Rough figures, taken from calculations and perturbed at random.

This section concerns Ga on In's site next to Ti on In's site in bixbyite In2O3 (Ia-3), whose (2+/1+) double donor level below the conduction band in approximate HSE06 is about 1.9 eV.
For an I41md TaAs(001)/Pmc21 AlInN2(010) [wurtzite (10-10)] junction (remark: this method failed a lab check: work of separation), the work per unit area to separate the interface into two free surfaces at the approximate r2SCAN+rVV10 level of theory is 3.18 J/m2.
The approximate r2SCAN+rVV10 with HSE06 band edges prediction for the valence band step from CdPSe3 to GeSe of a bilayer with CdPSe3 on top of GeSe (remark: this method failed a lab check: barrier for holes) is 1.20 eV.
For reference, the approximate HSE06+SOC conduction band step from In0.125Al0.875As0.3125Sb0.6875 to InAs for In0.125Al0.875As0.3125Sb0.6875/InAs on InAs(001) is about -0.99 eV.
Within the approximate r2SCAN approximation, the E_seg (relative to bulk AlN) for In substituting for Al or Ga at the AlN/GaN(0001) interface (2.85×10¹⁴ per cm²) takes the value about 0.05 eV.
Using approximate HSE06, we find that the barrier to migration in the [0 0 1] direction for migration of the sulfur interstitial in polar orthorhombic hafnium oxide (Pca21, q=-2) is 1.04 eV.
Question: For a fluorine atom occupying an oxygen lattice site complexed with a silicon atom occupying a hafnium lattice site in polar orthorhombic hafnium oxide (Pca21) (remark: some electrons of F_O–Si_Hf(-2) may be the host's own), what is the (1-/2-) double acceptor level above the valence band in approximate HSE06? Answer: about 5.22 eV.
Entry for migration of the manganese interstitial in zinc-blende gallium arsenide (F-43m, q=+1, unpaired electrons: 4): approximate HSE06 3D migration energy barrier Em = about 0.1 eV.
